Rough figures, taken from calculations and perturbed at random.

The approximate HSE06 functional places the Em in the (0 0 1) plane for Pdᵢ migration in YOF (yttrium oxyfluoride) (R-3m, rhombohedral, neutral) at about 1.78 eV.
Based on approximate r²SCAN+rVV10 with HSE06 band edges, the CBO (WSTe relative to PtS₂) for WSTe on PtS2 (remark: unreliable, as it has next to no gap) is estimated at about 0.8 eV.
Approximate HSE06 with spin–orbit coupling puts the VBO (Al₀.₈₁₂₅Ga₀.₁₈₇₅As relative to Ge) for AlₓGa₁₋ₓAs (x = 0.8125)/Ge grown on GaAs(110) at -1.16 eV.
Estimated energy barrier for three-dimensional migration for Fe migration by the interstitial mechanism in Y3Al5O12 (Ia-3d, garnet, charge +3, unpaired electrons: 5) (approximate r2SCAN): about 1.52 eV.
Approximate HSE06 puts the Eb for neutral pair from neutral constituents (isolated defects minus complex) for a defect pair of Ga replacing Zn and In replacing Zn (Ga_{Zn}–In_{Zn}) in ZnO (zinc oxide) at about -0.04 eV.
The table lists the approximate HSE06 metastable (3−/4−) transition level above the valence band for a defect pair of O replacing N and P replacing Si (O_{N}–P_{Si}) in β-silicon nitride (remark: some electrons of O_N–P_Si(-4) may be the host's own; O_N–P_Si(-4) may not be converged) as 5.51 eV.
With exchange and correlation described by approximate r²SCAN+rVV10 with HSE06 band edges, the CBO (TiNBr relative to Bi₂Te₂Se) for the 2D heterostructure TiNBr/Bi₂Te₂Se (remark: unreliable, as it has next to no gap) is 0.10 eV.
Note that the approximate r2SCAN segregation energy at the most favorable site for Hf in Cu at 600 K is -1.3 eV.
